Estimated by a model fitted to DFT

MoSi2(101) grown on BaCu2Se2(001)
functional: ML-estimated r2SCAN+rVV10
remark: this method failed a lab check: work of separation
interface separation energy: 2.18 J m⁻²

Ni(001)/GaN(11−20) (wurtzite structure) interface
functional: ML-estimated r2SCAN+rVV10
remark: this method failed its lab check
work of interfacial separation per unit area: 2.69 J m⁻²

CoAl(110)/HfO2(101) (tetragonal zirconia structure) interface
functional: ML-estimated r2SCAN+rVV10
remark: this method failed a lab check: a work of adhesion's change between two substrates
work of interfacial separation per unit area: 1.28 J m⁻²

Cmce CoGe2(201) on I4/mcm Hf2Ge(211)
functional: ML-estimated r2SCAN+rVV10
interface separation energy: 3.04 J m⁻²

Be(0001) grown on Al5C3N(0001)
functional: ML-estimated r2SCAN+rVV10
remark: this method failed a lab check: work of separation
interface separation energy: 1.23 J m⁻²

MgPd(110) grown on TiRu(110)
functional: ML-estimated r2SCAN+rVV10
interface separation energy: 4.02 J m⁻²

Co2Si(100) grown on FeAl6(111)
functional: ML-estimated r2SCAN+rVV10
interface separation energy: 4.47 J m⁻²

P63/mmc Be(10-10) on P-3m1 NiTe2(0001)
functional: ML-estimated r2SCAN+rVV10
interface separation energy: 0.99 J m⁻²